Zn2SnSiP4 [I-4], C on P's site by ML-r²SCAN with HSE06 band edges (remark: further charges may be stable) -> (0/−1) thermodynamic transition level below the conduction band edge 1.93 eV